{"compound": "Ca2InTaO6", "space_group": "C2/m", "method": "ML-r²SCAN and HSE06", "static k value": 26.3}
{"compound": "rhodium titanium iridium boride (Rh₂TiIr₅B₂)", "space_group": "P4/mbm, no. 127", "system": "(100) surface plane", "method": "ML-r²SCAN", "energy of adsorption of CO (r²SCAN meta-GGA) [eV]": -2.40}
{"compound": "ErCr₃ intermetallic", "space_group": "P2₁/c, no. 14", "method": "ML-r²SCAN", "formation energy [eV/atom]": 0.12}
{"compound": "manganese niobium nitride (Mn₃NbN)", "space_group": "Pm3̄m, no. 221", "system": "(110) surface plane", "method": "ML-r²SCAN", "WF [eV]": 3.85}